Machine-learning estimates, not calculations

At the ML-predicted r2SCAN+rVV10 level, a fcc Ac(111)/C15 HfMo2(111) stack shows a work of separation of 3 J/m². According to ML-predicted r2SCAN+rVV10, a rock-salt KI(110)/ferroelectric orthorhombic HfO2(100) stack has a work of separation of 0.4 J/m². According to ML-predicted r2SCAN+rVV10, a rock-salt GdSb(100)/tetragonal FeGa3(001) stack (remark: this method failed a lab check: work of separation) has a work of separation of 1.7 J/m². According to ML-predicted r2SCAN+rVV10, a tetragonal Hf2Ge(112)/tetragonal MgF2(101) stack (remark: this method failed a lab check: work of separation) has a work of separation of 1.1 J/m². According to ML-predicted r2SCAN+rVV10, a tetragonal TiAl3(001)/L12 NbIr3(110) stack has a work of separation of 5.4 J/m². At the ML-predicted r2SCAN+rVV10 level, C2/m TaAs2(10-1) on P63/mmc Zn(0001) shows a work of separation of 1 J/m². At the ML-predicted r2SCAN+rVV10 level, the K(110)–orthorhombic perovskite-type YAlO3(010) interface (remark: this method failed a lab check: a work of adhesion's change between two substrates) shows a work of separation of 1.5 J/m². According to ML-predicted r2SCAN+rVV10, a rhombohedral SrNiF6(11-20)/cubic ScPdSb(100) stack has a work of separation of 2.5 J/m². According to ML-predicted r2SCAN+rVV10, a fcc Pt(111)/bcc V(100) stack has a work of separation of 5.9 J/m². At the ML-predicted r2SCAN+rVV10 level, a bcc W(110)/monoclinic Pd7Se2(10-1) stack shows a work of separation of 4.3 J/m². According to ML-predicted r2SCAN+rVV10, Ir(111) on YOF(0001) (rhombohedral oxyfluoride structure) (remark: this method failed a lab check: a work of adhesion's change between two substrates) has a work of separation of 0.5 J/m². At the ML-predicted r2SCAN+rVV10 level, an orthorhombic LaYO3(001)/perovskite LaLuO3(001) stack shows a work of separation of 2.8 J/m². At the ML-predicted r2SCAN+rVV10 level, a tetragonal Ta2Se(001)/tetragonal FePt(001) stack shows a work of separation of 1.7 J/m². According to ML-predicted r2SCAN+rVV10, Im-3m W(100) on Im-3m K(111) has a work of separation of 1 J/m². According to ML-predicted r2SCAN+rVV10, an orthorhombic Zr3AlN(001)/orthorhombic PtSi(011) stack has a work of separation of 3.4 J/m². At the ML-predicted r2SCAN+rVV10 level, the TiAl(101)–Ti-ended 312 MAX-type Ti3SiC2(0001) interface (remark: this method has passed no lab check, and failed one on pairs that react) shows a work of separation of 3.9 J/m².